These notes report only estimates from a machine-learned model of what the named methods would give, not calculations or measurements. Some random noise has been added.

For a niobium–silver defect pair (Nb_i–Ag_Si) in zinc-blende Si0.5Ge0.5 (F-43m, No. 216, ordered alloy structure), estimated DFT-HSE06 gives the binding energy (positive if they attract) (between neutral defects) as about 1.5 eV.
For substitutional gallium at the SiGe (100) face beneath a layer of ScSi (remark: an idealized interface), the estimated DFT-r2SCAN bulk-to-interface segregation energy is -0.2 eV.
Property: binding energy (positive if they attract) (between neutral defects); system: the H_i–W_Mo complex in 2H-molybdenum disulphide (P63/mmc, #194); estimated DFT-HSE06 value: 1.1 eV.
The estimated DFT-HSE06 value of the binding energy (positive if they attract) (between neutral defects) for Li on Ce's site next to interstitial C in ceria (CeO2) (Fm-3m) is 2.7 eV.
For a system consisting of the Sb-Ag pair (Sb_Si–Ag_Si) in diamond cubic Si, the estimated DFT-HSE06 complex binding energy (positive means attraction) for neutral defects is 1.5 eV.
The estimated DFT-HSE06 data give the Eb (neutral defects, energy released on pairing) for interstitial Fe next to interstitial Sc in rutile GeO2 (P42/mnm) as -0.3 eV.
At the estimated DFT-r2SCAN level, the relaxed adhesion energy (work per area to split the interface, minimized over which surface keeps the impurity) for NiAl (110) in contact with molybdenum disilicide-structured MoSi2 (001) across an interface containing a sheet density of 1.1e15 nitrogen atoms per cm² (remark: not checked against measurements) is 2.6 J m⁻².
Q: What is the estimated DFT-r2SCAN relaxed work of separation (impurity left on the energetically preferred surface) for AgMg (110) in contact with ZrO2 (111) (baddeleyite type) across an interface containing boron at a coverage of 0.55 ML (remark: not checked against measurements)? A: 0.6 J m⁻².
We consider a nearest-neighbor Cd_Zn–Br_Se pair in ZnSe, for which the estimated DFT-HSE06 binding energy (positive if they attract) (between neutral defects) is about 0.8 eV.
System: F at an interstitial site neighboring a substitutional Sn impurity at the Si site (F_i–Sn_Si) in zinc-blende Si0.5Ge0.5 (ordered alloy); functional: estimated DFT-HSE06; E_b (isolated defects minus complex) for neutral pair from neutral constituents: 0.8 eV.
Note on the Mn_{Si}–Bᵢ complex in 3C-silicon carbide (F4̄3m, no. 216): binding energy (positive if they attract) (between neutral defects) with estimated DFT-HSE06 is 2.9 eV.
At the estimated DFT-HSE06 level, the complex binding energy for neutral defects (isolated defects minus complex) for the Cu_Si–Ptᵢ complex in sinoite (Si₂N₂O) is about 5.0 eV.
As for Cd on Si's site next to interstitial Al in diamond cubic Si (Fd-3m), the binding energy for neutral defects (isolated defects minus complex) with estimated DFT-HSE06 comes out at 2.1 eV.
Estimated DFT-r2SCAN | an extra hydrogen atom between lattice sites at the junction of Sb and Si (111) (remark: an idealized interface) | segregation energy (final minus initial energy as the dopant leaves the semiconductor interior for the best interface site) | -0.97 eV
With the estimated r2SCAN+rVV10 functional, the relaxed separation work for the Sn (100)/B-type pentoxide-structured Ta2O5 (100) interface with 3/4 ML of sulfur (remark: this method failed a lab check: a work of adhesion's change between two substrates) works out to 0.60 J m⁻².
The estimated DFT-HSE06 number for the binding energy Eb (neutral pair from neutral constituents, energy released on pairing) of a nearest-neighbor O_i–Mn_i pair in diamond cubic Si is 0.4 eV.
Using estimated DFT-HSE06, we find that the pairing energy for neutral pair from neutral constituents (positive means attraction) for O at the S position paired with the S self-interstitial in zinc-blende ZnS is 1.69 eV.
If estimated r2SCAN+rVV10 is used for TiN (001) on pseudobrookite-structured Ta3N5 (110) with 11.6 atoms of chlorine per square nanometre between them (remark: this method failed its lab check), the resulting impurity-modified work of separation is 0.87 J m⁻².
